Rough figures, taken from calculations and perturbed at random.

The entry for the W-Sn pair (W_Hf–Sn_Hf) in monoclinic hafnia (P2_1/c) records the approximate r²SCAN binding energy (positive if they attract) (Sn_Hf(0) + W_Hf(+1) → Sn_Hf–W_Hf(+1)) as 0.1 eV.
Approximate r2SCAN+rVV10 | an In(101)/Hf-terminated SrHfO3(101) (orthorhombic perovskite structure) stack (remark: this method failed a lab check: a work of adhesion's change between two substrates) | work of separation | 0.6 J/m²
In the case of Pd_i migration in zinc blende gallium antimonide (neutral), the migration barrier (in all three dimensions) from approximate r²SCAN is 0.05 eV.
The entry for monolayer PtSe2 on Ga(010) (remark: this method failed a lab check: a barrier's change between two contacts, against spectra) records the approximate r2SCAN+rVV10 with HSE06 band edges electron barrier as about 0.9 eV.
The predicted transition level above valence band (+1/0) for the Ga-Mn pair (Ga_i–Mn_Ga) in wurtzite gallium nitride (P6_3mc) (remark: Mn_Ga–Ga_i(+1) has rearranged away from the named sites; Mn_Ga–Ga_i(0) has rearranged away from the named sites; at or just beyond a band edge in HSE06), using approximate HSE, is about 3.32 eV.
Going by approximate HSE, the binding energy (positive if they attract) (Fermi level at the conduction band's bottom) for Al on Ga's site next to Mn on Ga's site in wurtzite GaN (P63mc) should be about -0.15 eV.
Method: approximate HSE06 + SOC; property: hole barrier from the first layer into the second; structure: In0.1875Al0.3125Ga0.5N/GaN, pseudomorphic on GaN(10−10) (remark: this method failed a lab check: barrier for holes); value: -0.06 eV.
Modelling sample 6 of the interface between amorphous Ti0.50(Si,Ge)0.50 and the underlying Si0.5Ge0.5 with P-for-Ge substitution in the film (site 6, adjacent to 5 Ti and 2 Si) with approximate HSE06 (VASP, unrelaxed, k points: 2), one finds that the shift of the electron barrier is 0.0 eV.
Turning to the Zn-Li pair (Zn_Ga–Li_Ga) in wurtzite gallium nitride (P6_3mc) (remark: the host may rearrange around Li_Ga–Zn_Ga(0)), the approximate HSE transition level above valence band (0/-1) amounts to about 1.70 eV.
What does approximate r²SCAN give for the lowest energy found relative to the nearest pair (charge 0, 4.52 Å apart) of Cd on Ga's site next to S on P's site in zinc-blende GaP (F-43m)? 0.41 eV.
The approximate r2SCAN with hybrid band edges functional places the hole barrier for single-layer WSe2 covered by a-Zr0.9Al0.1O1.95 (remark: a learned potential made the glass; this method failed its lab check) at about 3.2 eV.
